Estimates, from a fitted model

# ML-estimated formation enthalpy [eV per atom]; ML-estimated Debye temperature Θ_D [K]; ML-estimated volume per atom [Å³]; ML-estimated bulk modulus B [GPa]; ML-estimated tensile modulus [gigapascals]
TiZnF6 = -3.3 377 12.84 22.0 68
Mn3.97Zn0.03N0.8 = -0.18 471 11.85 142 220
Sc3Ge = -0.67 376 21.3 73 116
BaAg24O41 = -0.14 309 12.64 104 95
KBiS4 = -0.57 186 26.5 22.0 32.2
Sc2Pd = -0.69 284 20.3 94 78
Co4Pd = -0.01 409 11.92 186 210
Tb2Al = -0.38 224 26.2 56 73
DyCl2 = -2.3 210 25.7 28.9 41.1
Mn0.26V1.74N3 (space group #167) = -0.70 622 10.44 204 239
NbAl1.4Cu0.6 = -0.43 502 15.31 158 246
TbIrO3 = -2.4 367 11.69 210 202
Cs2NaTeCl6 = -1.6 168 31.0 17.4 22.8
TbBrO = -3.3 239 20.0 47.8 70
Na2Y2SiO6 = -3.2 489 13.47 94 122
K2MgBr4 = -2.0 183 31.9 18.3 23.2
NbF = -1.6 329 14.62 106 124
FeBrO = -1.3 234 18.41 32.6 47.4
TiGa2Sn = -0.36 353 17.64 91 149
CaC (calcium monocarbide) = -0.22 395 19.59 54 66
Zn2HN = -0.12 344 12.33 59 82
CuH6SeO7 = -1.0 358 9.42 32.4 44.9
NbAl0.6Cu1.4 = -0.22 359 14.32 164 209
ErOF (erbium oxyfluoride) = -4.2 402 12.77 145 192
ZrSiPd2 = -0.9 245 15.72 155 119
Pb2PdO3 = -1.0 199 16.21 54 61
SeF5 = -1.7 170 15.44 9.5 14.5
La2Ni9Ir = -0.30 346 14.51 148 173
Tb3MnAlSe7 = -1.7 236 23.6 58 75
SiAgF5 = -2.8 251 13.19 31.8 31.8
Na2PbO3 (sodium plumbate) (space group #15) = -1.5 351 12.95 76 99
AgSe2O2 = -0.41 199 17.18 38.4 37.1